Estimates, from a fitted model

// PrAl2Zn4.97Sn0.03: ML-estimated mean atomic volume is 17.23 Å³
// CsK3O2: ML-estimated mean atomic volume is 23.8 Å³
// Ga3La: ML-estimated mean atomic volume is 21.5 Å³
// Nd3PrS6: ML-estimated mean atomic volume is 23.4 Å³
// SiCl3SeO2F3: ML-estimated mean atomic volume is 19.24 Å³
// BaO8Te2Tl2: ML-estimated mean atomic volume is 17.03 Å³
// H2LaNaO9Se2: ML-estimated mean atomic volume is 12.74 Å³
// I9Na2O2Pr4 (P21/m, monoclinic): ML-estimated mean atomic volume is 33.4 Å³
// Ce3IO8Si2 (C2/c, monoclinic): ML-estimated mean atomic volume is 15.48 Å³
// AuErPd (P-62m, hexagonal): ML-estimated mean atomic volume is 18.84 Å³
// KMoNbO6: ML-estimated mean atomic volume is 15.96 Å³
// CNO4: ML-estimated mean atomic volume is 12.59 Å³